Machine-learning estimates, not calculations

At the estimated r2SCAN level, mobile interstitial Ge in the 0 charge state in InP (F-43m) (zinc-blende) shows a migration barrier of 0.77 eV. According to ML-predicted r2SCAN, vacancy-mediated Hf diffusion in SiC (P63mc) (4H, on Si's site, paired with a vacancy of Si, charge -2) has a migration enthalpy of 3.67 eV. At the estimated HSE06 level, diffusing P interstitials in charge state +3 in bixbyite In2O3 shows a migration energy of 1.69 eV. At the ML-estimated HSE06 level, the Ga interstitial carrying total charge +1 in Y3Al5O12 (Ia-3d) (garnet) shows a migration barrier of 0.73 eV. At the estimated r2SCAN level, the In_Zr-V_Zr pair in rock-salt ZrN shows an activation energy for migration of 3.89 eV. At the ML-predicted r2SCAN level, vacancy-mediated Ni diffusion in CoSi2 (Fm-3m) (fluorite-type, on Si's site, paired with a vacancy of Si) shows a migration energy of 1.77 eV. According to ML-estimated r2SCAN, As migration by the interstitial mechanism in Si2N2O (Cmc21) (orthorhombic, charge 0) has a migration barrier of 0.78 eV. According to ML-HSE06, diffusing O interstitials [+2] in AlN (wurtzite) has a rate-limiting migration barrier of 2.59 eV. According to ML-HSE06, K in interstitial configuration, q = +1 in Ge (Fd-3m) (diamond-cubic) has a migration barrier of 1.36 eV. At the ML-r2SCAN level, Mo_i [0] in GeO2 (rutile) shows a migration barrier of 1.54 eV. According to ML-estimated r2SCAN, chromium migration by the interstitial mechanism in Si (Fd-3m) (diamond-cubic, charge -1) has an activation energy for migration of 0.83 eV. According to ML-predicted r2SCAN, mobile interstitial Se in the +2 charge state in diamond has a hopping barrier for long-range diffusion of 4.18 eV.